monoclinic Cs2GeTe2S [No. 12], Te_i center | ML-HSE (remark: further charges may be stable) | charge-state transition level (1+/0) referenced to the VBM 0.36 eV
orthorhombic scandium tungstate, Zr_Sc center | ML-r2SCAN with HSE06 band edges (remark: further charges may be stable) | charge-state transition level (1+/0) referenced to the VBM 4.87 eV
monoclinic Zn5Al2S8 [No. 5], S_i center | ML-r2SCAN with HSE06 band edges (remark: further charges may be stable) | charge-state transition level (1+/0) referenced to the VBM 0.78 eV
rhombohedral Cu6Zn3As4S12 [No. 146], V_S center | ML-HSE (remark: further charges may be stable) | charge-state transition level (1+/0) referenced to the VBM 0.34 eV
orthorhombic Ca7Mn2HgO10 [No. 40], H_i center | ML-r2SCAN with HSE06 band edges (remark: further charges may be stable) | charge-state transition level (1+/0) referenced to the VBM 1.81 eV
CdAlAsSe [Pca21], Ho on Cd's site | ML-HSE (remark: further charges may be stable; 4f levels left out) | charge-state transition level (1+/0) referenced to the VBM 2.11 eV
orthorhombic SnO2 (tin(IV) oxide) [No. 60], Zr_Sn center | ML-r2SCAN with HSE06 band edges (remark: further charges may be stable) | charge-state transition level (1+/0) referenced to the VBM 0.65 eV
tetragonal Ga4GeSb2Se [No. 121], Sb_Ge center | ML-DD-RSH-CAM (remark: further charges may be stable) | charge-state transition level (1+/0) referenced to the VBM 0.83 eV
α-pentalithium aluminate, Fe_Li center | ML-HSE (remark: further charges may be stable) | charge-state transition level (1+/0) referenced to the VBM 4.91 eV
tetragonal AuCuCdSiSe4 [No. 82], H_i center | ML-HSE (remark: further charges may be stable) | charge-state transition level (1+/0) referenced to the VBM 0.99 eV
BaSi4O9 [P321], N on O's site | ML-HSE (remark: further charges may be stable) | charge-state transition level (1+/0) referenced to the VBM 1.07 eV
tetragonal BaMoO4 (barium molybdate(VI)) [No. 88], Pm_Ba center | ML-HSE (remark: further charges may be stable; 4f levels left out) | charge-state transition level (1+/0) referenced to the VBM 4.58 eV
defect pyrochlore RbNiCrF6 [No. 74], V_Cr center | ML-DD-RSH-CAM (remark: further charges may be stable) | charge-state transition level (1+/0) referenced to the VBM 2.35 eV
trigonal Nb3SBr7 [No. 156], Se_Br center | ML-r2SCAN+rVV10 with HSE06 band edges (remark: further charges may be stable) | charge-state transition level (1+/0) referenced to the VBM 0.14 eV
trigonal Zn3In2S6 [No. 156], S_In center | ML-r2SCAN+rVV10 with HSE06 band edges (remark: further charges may be stable) | charge-state transition level (1+/0) referenced to the VBM 0.31 eV
tetragonal Ag2CdGeSe4 [No. 121], Ga_Ge center | ML-r2SCAN+rVV10 with HSE06 band edges (remark: further charges may be stable) | charge-state transition level (1+/0) referenced to the VBM 0.01 eV
monoclinic Ba2Ge3O8 [No. 14], Cl_O center | ML-HSE (remark: further charges may be stable) | charge-state transition level (1+/0) referenced to the VBM 3.70 eV
trigonal BAsO4 (boron arsenate) [No. 152], F_O center | ML-HSE (remark: further charges may be stable) | charge-state transition level (1+/0) referenced to the VBM 3.69 eV
KLa4TmSi2S3O9 [I41/amd], Hf on La's site | ML-r2SCAN with HSE06 band edges (remark: further charges may be stable; 4f levels left out) | charge-state transition level (1+/0) referenced to the VBM 3.35 eV
orthorhombic RhSbTe [No. 61], V_Rh center | ML-r2SCAN with HSE06 band edges (remark: further charges may be stable) | charge-state transition level (1+/0) referenced to the VBM 0.29 eV
AgGdO2 [R-3m], interstitial O | ML-HSE (remark: further charges may be stable) | charge-state transition level (1+/0) referenced to the VBM 0.62 eV
maricite-type AgMgVO4, N_O center | ML-r2SCAN with HSE06 band edges (remark: further charges may be stable) | charge-state transition level (1+/0) referenced to the VBM 0.79 eV
orthorhombic Mg2GaPN4 [No. 31], Al_Mg center | ML-HSE (remark: further charges may be stable) | charge-state transition level (1+/0) referenced to the VBM 4.03 eV
Ag2HgGeS4 [I-42m], Mg on Ag's site | ML-HSE (remark: further charges may be stable) | charge-state transition level (1+/0) referenced to the VBM 1.18 eV